# Learned estimates of DFT results for known or invented materials

We ran ML-r2SCAN meta-GGA on NbIr5 (space group Cmmm) and found that its hydrostatic bulk modulus is 329 GPa.
We ran ML-r2SCAN meta-GGA on Pd4InAl3 (space group #156) and found that its resistivity times mean free path is 12 ×10⁻¹⁶ Ω m².
We ran ML-r2SCAN meta-GGA on SrLi2B2S2O11 (space group #62) (300 K) and found that its isochoric heat capacity is 2.3 MJ/(m³ K).
We ran ML-r2SCAN meta-GGA on Fe7Si3Ge6Rh (space group #40) and found that its resistivity times mean free path along best axis is 31 ×10⁻¹⁶ Ω m².
When Ba6Al18Mo3O4 (space group Cmc21) is calculated with ML-r²SCAN+rVV10, the elastic constant (C44) is 44 GPa.
We ran ML-r2SCAN meta-GGA on LaAu2Pd4Ga (space group #83) and found that its longitudinal sound speed is 3.7 km/s.
When CaCuF4 (space group I4/mcm) is calculated with ML-r2SCAN meta-GGA, the distance to the next valence band of its spin is 0.00 eV.
When MnCoPd4 (space group #47) is calculated with ML-r2SCAN meta-GGA, the elastic constant (C13) is 114 GPa.
When PbHg6S8 (space group #148) is calculated with ML-r2SCAN meta-GGA, the interband ε2 (5 eV) is 7.6.
When C26H26N2O3Se (space group P1) is calculated with ML-r²SCAN+rVV10 shifted to the HSE06 gap, the predicted onset above band gap is 0.04 eV.
We ran ML-r2SCAN meta-GGA on Sr7Cu3N5 (space group Ama2) and found that its interband ε2 (1.5 eV) is 3.2.
When Y5PdGe4 (space group #87) is calculated with ML-r²SCAN+rVV10, the rms Fermi velocity is 2.8 ×10⁵ m/s.
We ran ML-r²SCAN+U and HSE06 on Lu5V2O12 (space group #5) and found that its largest clamped film e31f is 0.6 C/m².
When Ca3Si2N2 (space group #11) is calculated with ML-r²SCAN+rVV10, the interband ε2 (0.5 eV) is 1.9.
We ran ML-r2SCAN meta-GGA on Li3Zr2Mn4N9 (space group #160) and found that its zero point energy is 74 meV/atom.
We ran ML-r²SCAN+U and HSE06 on NiP4O11 (space group #14) and found that its ionic permittivity is 2.2.